Sc2FeInO6 in P2_1/c, #14, Vac_O^{×} defect by ML-r2SCAN+U -> change in total supercell magnetisation on introducing a vacancy 0.007 μ_B
Ba2MgTe3 in Pnma, #62, at T = 300 K by ML-r2SCAN meta-GGA -> heat-carrier mean free path (median) 17.9 nm